ML estimates for known or invented materials.

Q: What does ML-r2SCAN+D3 give for a-Ge–As–Te (18 at.% Ge, 41 at.% As and 41 at.% Te) (remark: a learned potential made the glass)?
A: The predicted electronic band gap ignoring tail states is 1.07 eV.

Task: estimate the ML-HSE result for amorphous As35Ge11Se54 (remark: a learned potential made the glass).
Answer: predicted electronic band gap ignoring tail states 2.19 eV